Rough figures, taken from calculations and perturbed at random

We ran approximate HSE06 on N on O's site next to N on O's site in bixbyite Sc2O3 and found that its energy lowering upon pairing, N_O(0) + N_O(+1) → N_O–N_O(+1) is 2.91 eV.
When Li substituting for Zn directly beside a single Li interstitial in zincite (ZnO) is calculated with approximate HSE06 (remark: Li_Zn probably holds its hole too weakly here), the binding energy (Fermi level at the conduction band's bottom) is 0.92 eV.
When the first-neighbour pair formed by Bi substituting for Ge and the In_Ge substitutional defect in diamond-cubic Ge (Fd-3m) is calculated with approximate HSE06, the neutral-state association energy is 1.11 eV.
We ran approximate HSE06 on a complex of substitutional beryllium on the boron sublattice and a vacancy on the nitrogen site in cubic BN (remark: v_N can rearrange into a lower defect) and found that its stabilization energy of the pair in Be_B(-1) + v_N(+1) → Be_B–v_N(0) is 1.27 eV.
When the first-neighbour pair formed by the H_i defect and an empty O lattice site in monoclinic HfO2 is calculated with approximate HSE06, the binding energy for E_F pinned at the conduction band's bottom is 0.33 eV.
We ran approximate HSE06 on the nearest-neighbour configuration of N occupying one O site and the N_O substitutional defect in zircon-type ZrSiO4 (remark: N_O–N_O(+4) may not be converged; the host may rearrange around N_O–N_O(+4)) and found that its binding energy of the +4 complex is 3.47 eV.
When a nearest-neighbor pair of an extra, interstitial H atom and Ge at a La site in hexagonal La2O3 is calculated with approximate HSE06, the association energy for Ge_La(+1) + H_i(+1) → Ge_La–H_i(+2) is 0.49 eV.
We ran approximate HSE06 on In on Si's site next to interstitial O in diamond cubic Si and found that its pair binding energy for a Fermi level at mid-gap is -0.11 eV.
We ran approximate HSE06 on a complex of substitutional Sc on the Mg site and the Al_Mg substitutional defect at nearest-neighbour separation in rock-salt MgO and found that its binding energy for E_F pinned at mid-gap is -0.72 eV.
When the B-on-Si substitution as a nearest neighbour of Al on the Si sublattice in orthorhombic Si2N2O is calculated with approximate HSE06, the binding energy (positive if they attract) (Al_Si(0) + B_Si(0) → Al_Si–B_Si(0)) is 0.1 eV.
We ran approximate HSE06 on one Zr atom in place of a host Si atom paired with Ga at a site normally held by Si at nearest-neighbour distance in α-quartz SiO2 and found that its binding energy of the neutral pair is -0.02 eV.
We ran approximate HSE06 on a nearest-neighbor pair of sodium replacing a tin atom and substitutional gallium on the tin sublattice in litharge-type SnO and found that its binding energy when E_F lies at mid-gap is 0.32 eV.
When a nearest-neighbor pair of S at a N site and Hf replacing an Al atom in wurtzite AlN (P63mc) is calculated with approximate HSE06, the binding energy (positive if they attract) (between neutral defects) is 1.17 eV.
We ran approximate HSE06 on the N_O substitutional defect as a nearest neighbour of the Y-on-Hf substitution in HfSiO4 (I41/amd) and found that its binding energy of the -1 complex is -0.24 eV.
When Si replacing an Y atom next to the Y vacancy in C-type Y2O3 is calculated with approximate HSE06 (remark: the host may rearrange around Si_Y–v_Y(0)), the binding energy with pair and constituents neutral is 4.87 eV.
We ran approximate HSE06 on the C_Si-P_Si complex in SiGe, ordered as zinc blende (the real alloy is random) (remark: C_Si–P_Si(+1) can rearrange into a lower defect; C_Si(0) can rearrange into a lower defect; P_Si(+1) can rearrange into a lower defect) and found that its binding energy (positive if they attract) (Fermi level at the conduction band's bottom) is -0.23 eV.
We ran approximate HSE06 on the 1NN complex of P occupying one C site with F on the C sublattice in 4H-SiC (P63mc) and found that its reaction energy gain for F_C(-1) + P_C(+1) → F_C–P_C(0) is 1.46 eV.
When Cl on Se's site next to Ta on W's site in 2H-WSe2 (P63/mmc) is calculated with approximate HSE06, the energy released by the reaction Cl_Se(+1) + Ta_W(-1) → Cl_Se–Ta_W(0) is 0.58 eV.
We ran approximate HSE06 on the Li_Ga-Li_Ga pair in beta-Ga2O3 and found that its binding energy when E_F lies at mid-gap is -0.47 eV.
We ran approximate HSE06 on a complex of an O_P substitution and a H_i interstitial in zinc-blende InP (remark: O_P–H_i(0) has rearranged away from the named sites) and found that its neutral-state association energy is 1.89 eV.
When the Li_Zn-Mg_Zn complex in InGaZnO4 (P2/m) (an ordered alloy) is calculated with approximate HSE06, the neutral binding energy is 0.08 eV.
We ran approximate HSE06 on Al on Zr's site next to Ga on Zr's site in monoclinic ZrO2 (P21/c) and found that its binding energy (positive if they attract) (between neutral defects) is 1.66 eV.
We ran approximate HSE06 on an O_S substitution beside a Nb_Mo substitution in 2H-MoS2 (P63/mmc) and found that its pair binding energy for a Fermi level at the conduction band's bottom is 0.13 eV.
We ran approximate HSE06 on O replacing a F atom beside La at a Ca site in fluorite CaF2 and found that its binding energy (positive if they attract) (between neutral defects) is 6 eV.